trigonal SnGe<sub>2</sub>Se<sub>3</sub> (21-30) surface (#156) by ML-r2SCAN+rVV10 → specific surface energy 0.38 J/m^2
Dy3NiAlS7 (P63), (10-12) surface by ML-DFT-r2SCAN → specific surface energy 0.82 J/m^2
tetragonal CuTaS<sub>2</sub> (001) surface (#88) by ML-DFT-r2SCAN → specific surface energy 0.45 J/m^2
tetragonal Zn<sub>3</sub>Au (112) surface (#87) by ML-DFT-r2SCAN → specific surface energy 0.76 J/m^2